At the ML-DFT (r2SCAN) level, Zr4CoCu3 in R-3m shows a spectral position of the reflectivity minimum of 433 nm.
At the ML-DFT (r2SCAN) level, CuZr9As2 in P4/mmm shows a spectral position of the reflectivity minimum of 441 nm.
According to ML-DFT (r2SCAN), Cu2ZnIn in P-3m1 has a spectral position of the reflectivity minimum of 642 nm.
At the ML-r2SCAN+rVV10 level, VIn4RuS8 in R3m shows a spectral position of the reflectivity minimum of 543 nm.
According to ML-DFT (r2SCAN), Pt2ZrBi in P6_3/mmc has a spectral position of the reflectivity minimum of 541 nm.
At the ML-DFT (r2SCAN) level, RuRhAl2 in P4/mmm shows a spectral position of the reflectivity minimum of 607 nm.
At the ML-DFT (r2SCAN) level, ScZrRuCu in F-43m shows a spectral position of the reflectivity minimum of 447 nm.
According to ML-DFT (r2SCAN), Y3Zn2In in Cmmm has a spectral position of the reflectivity minimum of 452 nm.
According to ML-DFT (r2SCAN), Ir3C in R-3c has a spectral position of the reflectivity minimum of 482 nm.
According to ML-DFT (r2SCAN), TaRh2Cu in P4/mmm has a spectral position of the reflectivity minimum of 520 nm.
According to ML-r2SCAN+rVV10, La4PSe3 in Cmmm has a spectral position of the reflectivity minimum of 618 nm.
According to ML-DFT (r2SCAN), Sr2Ni2Ir in Immm has a spectral position of the reflectivity minimum of 497 nm.
At the ML-DFT (r2SCAN) level, La9VIn12Cu7Pd6 in P-6m2 shows a spectral position of the reflectivity minimum of 446 nm.
According to ML-DFT (r2SCAN), Ti14Si6Ir3Rh6 in Ama2 has a spectral position of the reflectivity minimum of 467 nm.
According to ML-r2SCAN+rVV10, CdSnAs in P-3m1 has a spectral position of the reflectivity minimum of 527 nm.
At the ML-DFT (r2SCAN) level, La6Fe2Ni40Ge9Rh5 in P-4m2 shows a spectral position of the reflectivity minimum of 504 nm.
At the ML-DFT (r2SCAN) level, Ca2Au3Sb in Pmm2 shows a spectral position of the reflectivity minimum of 571 nm.
At the ML-DFT (r2SCAN) level, CeTlTe5Pt in C2/c shows a spectral position of the reflectivity minimum of 481 nm.
According to ML-DFT (r2SCAN), Ta5CrRe6 in Cmmm has a spectral position of the reflectivity minimum of 479 nm.
At the ML-DFT (r2SCAN) level, ScAg8 in I4/mmm shows a spectral position of the reflectivity minimum of 473 nm.
At the ML-DFT (r2SCAN) level, Y3Ni2Cu4 in C2/m shows a spectral position of the reflectivity minimum of 556 nm.
According to ML-DFT (r2SCAN), O5ZnAu4 in P4/mmm has a spectral position of the reflectivity minimum of 544 nm.
According to ML-DFT (r2SCAN), TmNi2B2Sb in I4/mmm has a spectral position of the reflectivity minimum of 507 nm.
At the ML-DFT (r2SCAN) level, Be4Ta3O10 in I4/mmm shows a spectral position of the reflectivity minimum of 468 nm.
At the ML-DFT (r2SCAN) level, WPd4Ag in Pmmm shows a spectral position of the reflectivity minimum of 547 nm.
At the ML-DFT (r2SCAN) level, CuPdSe4 in P2/c shows a spectral position of the reflectivity minimum of 524 nm.
At the ML-DFT (r2SCAN) level, SnNiRhIr in Pmmm shows a spectral position of the reflectivity minimum of 609 nm.
According to ML-DFT (r2SCAN), Y2Zr8Al18Ga4Si7 in Pmmm has a spectral position of the reflectivity minimum of 515 nm.
At the ML-DFT (r2SCAN) level, WIr3 in Pmmn shows a spectral position of the reflectivity minimum of 682 nm.
At the ML-r2SCAN+rVV10 level, Ac4Ru in R-3m shows a spectral position of the reflectivity minimum of 528 nm.
According to ML-DFT (r2SCAN), La3AuAl2 in P4/mmm has a spectral position of the reflectivity minimum of 607 nm.
At the ML-DFT (r2SCAN) level, Ti4GaSbC2 in P-6m2 shows a spectral position of the reflectivity minimum of 434 nm.